At the ML-DFT-r2SCAN level, the PdH/AlN(000-1) contact shows an energy per unit interface area of 0.9 J m-2.

At the ML-DFT-r2SCAN level, Sr3La(BO3)3 (space group R-3) shows an electronic dielectric constant of 3.0.

According to ML-r2SCAN+rVV10, the (010) surface of Ga3SbAs2 (space group Imm2) has a valence band maximum below the vacuum level of 5.0 eV.

At the ML-r2SCAN on a learned potential's paths level, Si migration by the vacancy mechanism in FeAl6Si2 (space group P-62m) (path: the easiest) shows a migration barrier Em of 1.2 eV.

At the ML-DFT-r2SCAN level, a (011) slab of SrZrN2 (strontium zirconium nitride) (space group P-1) shows an E_surf of 1.0 J m-2.

According to ML-r2SCAN+rVV10, glassy 68.4SrO·31.6B2O3 (remark: a learned potential made the glass) has a density ρ of 3.7 g/cm³.

At the ML-DFT-r2SCAN level, Ge3Pd11Te3 (space group Pbcm) shows an E_f of -0.4 eV atom⁻¹.

At the ML-r2SCAN+rVV10 level, the (IO)2SO4 homobilayer (remark: this method failed a lab check) shows a reversible work of separation per unit interface area of 0.27 J m-2.

At the ML-r2SCAN+U level, the vanadium–barium anti-site defect pair in Ba2FO3V (space group Pmmn) (charge: 0) shows an E_f (close antisite pair) of 4.7 eV.

At the ML-r2SCAN+rVV10 level, SrCa2SnS4 (strontium calcium tin sulfide) (space group P2/m) shows a hole eff. mass of 0.8 m_e.

According to ML-r2SCAN+rVV10 with HSE06 band edges, Cmcm La3TaO7(100) on I-42d CuGaS2(110) has a VBO (La3TaO7 relative to CuGaS2) of -1.1 eV.

According to ML-DFT-r2SCAN, the (01-18) surface of Co4CN3 (space group R-3m) has a H adsorption energy (r2SCAN) of -0.6 eV.